ML-DFT-r2SCAN predicts that tetragonal Al5Pd4Zr (#123) has an ε″ (interband, 1.25 eV) of 20.3.

ML-DFT-r2SCAN predicts that monoclinic Au14Rh12Ga6Sr5 (#12) has an ε″ (interband, 1.25 eV) of 32.0.

ML-DFT-r2SCAN gives La2Ir4Ga3Sn (P-4m2) an ε″ (interband, 1.25 eV) of 26.3.

ML-DFT-r2SCAN gives orthorhombic Zn14AgZr (#38) an ε″ (interband, 1.25 eV) of 53.6.

ML-DFT-r2SCAN gives hexagonal Al3AuLu2 (#194) an ε″ (interband, 1.25 eV) of 27.4.

ML-DFT-r2SCAN gives hexagonal In3Au2La3 (#189) an ε″ (interband, 1.25 eV) of 34.2.

ML-DFT-r2SCAN predicts that trigonal Pd2YSrGe2 (#164) has an ε″ (interband, 1.25 eV) of 16.8.

ML-DFT-r2SCAN gives orthorhombic InCuRhLa2 (#44) an ε″ (interband, 1.25 eV) of 26.2.